Machine-learning estimates, not calculations

ML-r²SCAN+rVV10 run on film of SrBr2(001) (P4/n) on Ga2O3(01-12) (R-3c) finished: ideal work of separation = 0.68 J/m²
ML-r²SCAN+rVV10 run on film of YSi2(10-10) (P6/mmm) on Te(10-10) (P3_121) (remark: this method failed a lab check: work of separation) finished: ideal work of separation = 0.63 J/m²